Surrogate-model predictions

[surrogate HSE06] wurtzite GaN (P63mc), Ba on the Ga sublattice and As occupying one N site side by side (remark: shallow levels aren't counted): location of ε(0/-1) above the valence band edge = 1.56 eV
[ML-estimated HSE06] rutile GeO2, Sc_Ge substitutional defect as a nearest neighbour of substitutional Y on the Ge site (remark: shallow levels aren't counted): transition level above valence band (-1/-2) = 1.32 eV
[ML-HSE06] zircon, ZrSiO4, carbon on the oxygen site paired with lithium at a silicon site (remark: shallow levels aren't counted): ε(-2/-3) − E_V = 4.75 eV
[surrogate HSE06] alpha-quartz SiO2 (P3221), Br on O's site next to Zr on Si's site (remark: shallow levels aren't counted): location of ε(+1/-1) above the valence band edge = 5.55 eV
[ML-HSE] m-hafnium oxide, pair made of As incorporated on the Hf sublattice and the vanadium interstitial (remark: shallow levels aren't counted): charge-state transition level (+/2+) referenced to the VBM = 2.77 eV
[ML-HSE06] β-Ga2O3, 1NN complex of the Lu_Ga substitutional defect with the Be-on-Ga substitution (remark: shallow levels aren't counted): transition level above valence band (+1/0) = 0.69 eV
[estimated HSE06] bixbyite Y2O3, F_O substitutional defect paired with the C-on-O substitution at nearest-neighbour distance (remark: shallow levels aren't counted): transition level for +7/+5 relative to the VBM = 1.85 eV
[ML-estimated HSE06] 4H-SiC (P63mc), nearest-neighbour configuration of a single F interstitial and Mg on the C sublattice (remark: shallow levels aren't counted): transition level above valence band (+1/-1) = 1.48 eV
[ML-predicted HSE06] zinc-blende ZnS, interstitial O next to the F interstitial (remark: shallow levels aren't counted): position of the +1/0 level above the VBM = 0.2 eV
[ML-estimated HSE06] cubic Sc2O3, nearest-neighbor pair of a C_O substitution and C replacing an O atom (remark: shallow levels aren't counted): transition level for -1/-2 relative to the VBM = 4.66 eV
[surrogate HSE06] monoclinic ZrO2, tantalum on the zirconium site next to tantalum on the zirconium site (remark: shallow levels aren't counted): energy of the +1/0 transition above the valence band top = 4.52 eV
[ML-HSE06] silicon, selenium atom occupying a silicon site paired with a sodium atom at an interstitial site (remark: shallow levels aren't counted): ε(+2/+1) − E_V = 0.21 eV
[ML-HSE06] SiGe, ordered as zinc blende (the real alloy is random), Mn substituting for Si with the Al_Si substitutional defect as its nearest neighbour (remark: shallow levels aren't counted): transition level above valence band (0/-1) = 0.35 eV
[ML-estimated HSE06] alpha-Al2O3 (R-3c), Zn at a site normally held by Al immediately neighbouring one Ca atom in place of a host Al atom (remark: shallow levels aren't counted): (0/-1) level measured from the valence band maximum = 1.18 eV
[ML-predicted HSE06] zinc-blende GaAs, complex of C occupying one Ga site and the Al_Ga substitutional defect at nearest-neighbour separation (remark: shallow levels aren't counted): energy of the +1/-1 transition above the valence band top = 1.24 eV
[estimated HSE06] MgO (Fm-3m), Sn_Mg-Mn_i pair (remark: shallow levels aren't counted): 0/-1 level, VBM-referenced = 5.97 eV
[ML-estimated HSE06] anatase TiO2, La on Ti's site next to interstitial H (remark: shallow levels aren't counted): +2/+1 ionization level above the VBM = 0.84 eV
[ML-estimated HSE06] 2H-MoS2 (P63/mmc), C on the S sublattice directly beside Be substituting for Mo (remark: shallow levels aren't counted): -1/-2 thermodynamic level (from VBM) = 0.91 eV
[surrogate HSE06] hexagonal La2O3, Mg_La-W_La pair (remark: shallow levels aren't counted): position of the -3/-4 level above the VBM = 4.92 eV
[ML-estimated HSE06] HfZrO4 (Pc), complex of Na on the Zr sublattice and Y occupying one Zr site at nearest-neighbour separation, an ordered alloy (remark: shallow levels aren't counted): energy of the -1/-2 transition above the valence band top = 1.26 eV
[ML-HSE06] rhombohedral LaAlO3, nearest-neighbor pair of Se replacing an O atom and F at an O site (remark: shallow levels aren't counted): ε(+3/+1) − E_V = 1.19 eV
[ML-predicted HSE06] zinc-blende BN, Mg_B-Cu_i complex (remark: shallow levels aren't counted): +1/0 thermodynamic level (from VBM) = 2.06 eV
[ML-predicted HSE06] beta-Si3N4 (P63/m), Mn_i interstitial beside titanium in place of one silicon atom (remark: shallow levels aren't counted): ε(+1/0) referenced to the valence band edge = 2.73 eV
[estimated HSE06] bixbyite In2O3 (Ia-3), nearest-neighbor pair of substitutional lanthanum on the indium sublattice and a carbon atom occupying an oxygen site (remark: shallow levels aren't counted): ε(+4/+2) referenced to the valence band edge = 2.21 eV
[surrogate HSE06] crystalline InGaZnO4, with Ga and Zn ordered in rows, Zn vacancy and substitutional Si on the O site side by side (remark: shallow levels aren't counted): ε(+1/0) − E_V = 2.31 eV
[ML-HSE06] diamond (C), interstitial Co with substitutional Si on the C site as its nearest neighbour (remark: shallow levels aren't counted): transition level for 0/-1 relative to the VBM = 4.42 eV